Estimated by a model fitted to DFT

Crystal  Method  Remark  Work of separation [J/m²]
P-6m2 TaN(10-10) on P63/mmc SrAgP(10-12)  ML-r2SCAN+rVV10  this method failed a lab check: work of separation  1.27
YPt₂(111)/YMg(110)  ML-r2SCAN+rVV10  -  3.35
Cmcm SrSn(111) on P-3m1 Sc2C(01-11)  ML-r2SCAN+rVV10  -  1.54
Gd₂BiO₂(001)/SrMg(100)  ML-r2SCAN+rVV10  -  2.05
WS₂(0001)/BaMg₂Bi₂(0001)  ML-r2SCAN+rVV10  -  0.38
Zr₂Ni(110)/PbSe(100)  ML-r2SCAN+rVV10  this method failed a lab check: work of separation  2.33
Ti₅Te₄(110)/monoclinic MoO₂(100)  ML-r2SCAN+rVV10  -  0.94
β-Co(111)/BaSi₂O₅(100)  ML-r2SCAN+rVV10  this method failed a lab check: work of separation  0.32
Fm-3m TiN(100) on C2/m CuAl(11-2)  ML-r2SCAN+rVV10  -  1.43
Li(100)/HgIn(101̄4)  ML-r2SCAN+rVV10  -  1.8
Cu(111)/Mg₃NF₃(100)  ML-r2SCAN+rVV10  this method failed a lab check: work of separation  1.18
ScSi(111)/Ti₂AlC(0001)  ML-r2SCAN+rVV10  -  3.45
Ba₄As₂O(101)/K₂S(111)  ML-r2SCAN+rVV10  -  0.51
SiO₂(001) (I4̄2d)/AgCd₂GaS₄(100)  ML-r2SCAN+rVV10  -  1.69
Zr(0001)/Nb(110)  ML-r2SCAN+rVV10  -  4.01
Nb₃Pt(110)/ThGe(100)  ML-r2SCAN+rVV10  -  3.11